Rough figures, taken from calculations and perturbed at random

- wurtzite aluminium nitride (P6_3mc), migration of the Be_Al–V_Al pair, net charge -4: approximate r2SCAN (remark: The guest and the vacancy have formal charges of one sign, so they may repel, and be kept together only by the definition) migration barrier (within the (0 0 1) plane) 2.59 eV